Machine-learning estimates, not calculations

formula  theory  remark  W_sep [J/m2]
NiS(02-21)/SrMg2N2(10-11) junction  ML-r2SCAN+rVV10  this method failed a lab check: work of separation  1.1
Mo2GaC(0001)/PbF2(111) junction  ML-r2SCAN+rVV10  this method failed a lab check: work of separation  1.2
I4/mmm Th2N2Te(102) on P63/mmc SrCuAs(0001)  ML-r2SCAN+rVV10  -  1.2
YMg(111)/ScB12(111) junction  ML-r2SCAN+rVV10  -  4.6
Fm-3m Al(111) on Fm-3m InTe(110)  ML-r2SCAN+rVV10  -  0.9
NiB(010)/NiO(100) junction  ML-r2SCAN+rVV10  this method failed a lab check: work of separation  2.2
AlB2-type YSi2(10-10)/Fe3O4(100) junction  ML-r2SCAN+rVV10  -  1.9
GaP(110)/GdScO3(110) junction  ML-r2SCAN+rVV10  -  1
Co2FeAl(110)/Si(110) junction  ML-r2SCAN+rVV10  this method failed a lab check: work of separation  3.6
AuSn4(001)/CdCl2(0001) junction  ML-r2SCAN+rVV10  this method failed a lab check: work of separation  0.2
perovskite CaSnO3(001)/La3TaO7(001) junction  ML-r2SCAN+rVV10  -  1.5
Fm-3m TbAs(100) on P-3m1 CaCd2As2(10-11)  ML-r2SCAN+rVV10  this method failed a lab check: work of separation  0.8
TiIr3(111)/Te2O5(001) junction  ML-r2SCAN+rVV10  this method failed a lab check: work of separation  1.8
CoGa(111)/Cu2O(111) junction  ML-r2SCAN+rVV10  this method failed a lab check: work of separation  2.5
Cs2PtC2(10-10)/AgAlS2(103) junction  ML-r2SCAN+rVV10  -  0.7
HfRu(110)/TiAl3(112) junction  ML-r2SCAN+rVV10  -  3.9